A fitted model's guesses for known or invented materials

With ML-HSE06+SOC, we obtain for InAs/CdS on InP(001) (remark: this method failed a lab check) an electron barrier from the first layer into the second of 0.3 eV.